Predictions of a model fitted to DFT for possibly hypothetical materials (not calculations)

Sr5Zn5S8O2 (Pccn)
functional: ML-r²SCAN+rVV10
phonon free energy Fph(298 K): -12 meV per atom

Cu₂PtBiS₄ (Fmm2, no. 42)
functional: ML-r2SCAN
phonon free energy Fph(298 K): -24 meV per atom

KCuF3 (P21/c)
functional: ML-r²SCAN+rVV10
phonon free energy Fph(298 K): 0 meV per atom

AuTaO4 (P-1)
functional: ML-r²SCAN+U
phonon free energy Fph(298 K): 38 meV per atom

Ba3Si2MoO9 (P-3m1)
functional: ML-r²SCAN+U
phonon free energy Fph(298 K): 40 meV per atom

Pb2InSbO6 (P21/c)
functional: ML-r2SCAN
phonon free energy Fph(298 K): 11 meV per atom

MgMn₃MoO₈ (Pnma, no. 62)
functional: ML-r²SCAN+U
phonon free energy Fph(298 K): 45 meV per atom

SrCu₂GeS₄ (Pmn2₁, no. 31)
functional: ML-r2SCAN
phonon free energy Fph(298 K): -18 meV per atom